# ML estimates for possibly hypothetical materials (not simulated directly)

ML-r2SCAN+rVV10 with HSE06 band edges run on Tl(0001) in contact with CaF2(110) finished: n-SBH = 3.9 eV
ML-r2SCAN+rVV10 run on hexagonal WS2(0001) covered by cubic TiN(100) (remark: this method failed a lab check) finished: work per unit area to separate the interface into two free surfaces = 0.7 J/m²
ML-r²SCAN run on NaBeP (space group P4/nmm), neutral P vacancy, P-rich finished: E_form = 4.1 eV
ML-r2SCAN+U run on olivine MnMgGeO4 finished: elastic shear modulus = 56 GPa